# Neural-network predictions for known or invented materials (not simulated directly)

Task: estimate the ML-r²SCAN result for In and Y on each other's sites in YIn7N8 (Cm) (charge: 0).
Answer: total energy change on exchanging the positions of two nearby atoms -0.46 eV

Task: estimate the ML-r²SCAN result for Sb/C site exchange in Sc4CBiSb (Cmcm) (charge: 0).
Answer: total energy change on exchanging the positions of two nearby atoms 4.06 eV

Q: What does ML-r²SCAN give for Sb/Au site exchange in AuSb (Cmcm) (charge: 0)?
A: The total energy change on exchanging the positions of two nearby atoms is 0.89 eV.

Q: What does ML-r²SCAN give for Zn/Sr site exchange in Ti2SrZnO6 (P4/mmm) (charge: 0)?
A: The total energy change on exchanging the positions of two nearby atoms is 2.91 eV.

Task: estimate the ML-r2SCAN+rVV10 result for Sc/S site exchange in CrScS3 (R-3) (charge: 0).
Answer: total energy change on exchanging the positions of two nearby atoms 8.06 eV

Q: What does ML-r2SCAN+rVV10 give for Co and Sb on each other's sites in CoSbSe (Cc) (charge: 0)?
A: The total energy change on exchanging the positions of two nearby atoms is 4.49 eV.

Q: What does ML-r²SCAN give for P and Pd on each other's sites in BaYPd2P2 (P-3m1) (charge: 0)?
A: The total energy change on exchanging the positions of two nearby atoms is 1.71 eV.

Q: What does ML-r²SCAN give for Si/Zn site exchange in zinc silicon nitride (Pna21) (charge: 0)?
A: The total energy change on exchanging the positions of two nearby atoms is 2.98 eV.

Q: What does ML-r²SCAN give for B/Ti site exchange in titanium diboride (P6/mmm) (charge: 0)?
A: The total energy change on exchanging the positions of two nearby atoms is 12.47 eV.

Task: estimate the ML-r²SCAN result for Li/Nb site exchange in lithium niobate (R3c) (charge: 0).
Answer: total energy change on exchanging the positions of two nearby atoms 1.82 eV

Q: What does ML-r²SCAN give for Al/Cr site exchange in AlCr4V (P4/mmm) (charge: 0)?
A: The total energy change on exchanging the positions of two nearby atoms is 0.18 eV.

Q: What does ML-r2SCAN+U give for Fe and Sr on each other's sites in Sr2FeIrO6 (C2/m) (charge: 0)?
A: The total energy change on exchanging the positions of two nearby atoms is 4.05 eV.

Q: What does ML-r²SCAN give for Sr and Zr on each other's sites in SrZrN2 (P-6m2) (charge: 0)?
A: The total energy change on exchanging the positions of two nearby atoms is 2.22 eV.

Q: What does ML-r²SCAN give for Ta/La site exchange in TaLa3O3 (C2/m) (charge: 0)?
A: The total energy change on exchanging the positions of two nearby atoms is 4.35 eV.

Q: What does ML-r²SCAN give for Be/Sn site exchange in Be2SiSnN4 (Pna21) (charge: 0)?
A: The total energy change on exchanging the positions of two nearby atoms is 1.29 eV.

Task: estimate the ML-r²SCAN result for Li/Sc site exchange in lithium scandate (P63/mmc) (charge: 0).
Answer: total energy change on exchanging the positions of two nearby atoms 1.45 eV

Q: What does ML-r2SCAN+rVV10 give for Hg/S site exchange in ReHg3Mg8S12 (P1) (charge: 0)?
A: The total energy change on exchanging the positions of two nearby atoms is 3.38 eV.

Task: estimate the ML-r²SCAN result for Na/Mo site exchange in cubic perovskite MoNaO3 (charge: 0).
Answer: total energy change on exchanging the positions of two nearby atoms 3.90 eV

Task: estimate the ML-r2SCAN+rVV10 result for S/Mo site exchange in Mo2VS4 (C2/c) (charge: 0).
Answer: total energy change on exchanging the positions of two nearby atoms 6.99 eV

Task: estimate the ML-r²SCAN result for Al and Rh on each other's sites in RhIr2Al3 (P4/mmm) (charge: 0).
Answer: total energy change on exchanging the positions of two nearby atoms 3.10 eV

Task: estimate the ML-r²SCAN result for Au and Ta on each other's sites in Ta3AuC2 (P63/mmc) (charge: 0).
Answer: total energy change on exchanging the positions of two nearby atoms 3.88 eV

Task: estimate the ML-r²SCAN result for La and Si on each other's sites in La5Si3 (I4/mcm) (charge: 0).
Answer: total energy change on exchanging the positions of two nearby atoms 2.75 eV

Q: What does ML-r²SCAN give for Ge/Mo site exchange in Mo3GeSi5 (P-4m2) (charge: 0)?
A: The total energy change on exchanging the positions of two nearby atoms is 4.05 eV.

Q: What does ML-r2SCAN+rVV10 give for S and Se on each other's sites in Re2SeS3 (P-6m2) (charge: 0)?
A: The total energy change on exchanging the positions of two nearby atoms is -0.14 eV.